Estimates from a network trained on simulations

ML-r2SCAN run on RaMg2S3 in Fddd finished: high-frequency dielectric constant ε∞ = 4.5
ML-HSE06, on the structure from r²SCAN+rVV10 run on Zn3Zr6SrO16 in Cm finished: high-frequency dielectric constant (HSE06) = 4.0
ML-HSE06 run on CaLaGa3OS6 in P21 finished: high-frequency dielectric constant ε∞ = 4.9
ML-HSE06 run on Ba4NaLiCl14 in I-42m finished: high-frequency dielectric constant ε∞ = 3.3
ML-r2SCAN run on Bi2MgO4 in C2/c finished: high-frequency dielectric constant ε∞ = 4.8
ML-PBEsol+U run on Ir2Lu2Se7 in P1 finished: high-frequency dielectric constant ε∞ = 14
ML-r2SCAN run on Ca5Zr3Ge6SiSeO28 in Pm finished: electronic contribution to the dielectric constant from r2SCAN = 3.8
ML-r2SCAN run on CdIn2Se4 in R32 finished: electronic contribution to the dielectric constant from r2SCAN = 6.5
ML-HSE06 run on matlockite-type lead bromofluoride finished: high-frequency dielectric constant ε∞ = 4.7
ML-r2SCAN run on ZnSmPO in R-3m finished: high-frequency dielectric constant ε∞ = 7.8
ML-HSE06 run on SrBi4S7 in Cm finished: high-frequency dielectric constant ε∞ = 9
ML-r2SCAN run on Pt2AlNa5Se4O18 in P21212 finished: high-frequency dielectric constant ε∞ = 3.1
ML-r2SCAN run on K3ClO5 in Pnnm finished: high-frequency dielectric constant ε∞ = 2.2
ML-r2SCAN run on Mg4Sb2O9 in P-3c1 finished: electronic contribution to the dielectric constant from r2SCAN = 3.4
ML-HSE06 run on Ti3Sc4O12 in P-1 finished: high-frequency dielectric constant ε∞ = 4.9
ML-HSE06 run on NiBa2O3 in C2/c finished: high-frequency dielectric constant ε∞ = 4.1
ML-r2SCAN run on CuTi4PbBa2O12 in Pmm2 finished: electronic contribution to the dielectric constant from r2SCAN = 5.9
ML-r²SCANh run on Pb6SiO8 in P31c finished: high-frequency dielectric constant ε∞ = 4.7
ML-HSE06 run on Ca3Rb2Si3O10 in C2/c finished: high-frequency dielectric constant ε∞ = 2.7
ML-r²SCAN+U and HSE06 run on Mn4Gd8Sr5O21 in I4/m finished: high-frequency dielectric constant ε∞ = 4.1
ML-HSE06 run on CaTeO3 in P21/c finished: high-frequency dielectric constant ε∞ = 3.4
ML-HSE06 run on Be2(AlS3)F in R-3c finished: high-frequency dielectric constant ε∞ = 4.1
ML-r2SCAN run on La2SnO7C in P-1 finished: high-frequency dielectric constant ε∞ = 3.7
ML-r2SCAN run on Na2TiSnS4 in Pbcm finished: electronic contribution to the dielectric constant from r2SCAN = 9
ML-r²SCAN+U and HSE06 run on thulium cobaltite in Pnma finished: high-frequency dielectric constant ε∞ = 5.5
ML-r2SCAN run on MgB2HfN4 in I-42m finished: electronic contribution to the dielectric constant from r2SCAN = 5.7
ML-HSE06 run on AlCuGeS4 in Imma finished: high-frequency dielectric constant ε∞ = 7.7
ML-r2SCAN run on palmierite-type barium orthophosphate finished: electronic contribution to the dielectric constant from r2SCAN = 3.1
ML-r²SCAN and HSE06 run on CuCa2F6 in Cmce finished: high-frequency dielectric constant ε∞ = 2.2
ML-HSE06, on the structure from r²SCANh run on SrCa10Ti2In16O39 in C2221 finished: high-frequency dielectric constant (HSE06) = 3.8
ML-r²SCAN and r²SCAN+rVV10 run on calcium lanthanum sulfide in Imma finished: high-frequency dielectric constant ε∞ = 5.2
ML-r2SCAN run on Ta4Si3CN12 in P21 finished: high-frequency dielectric constant ε∞ = 7.2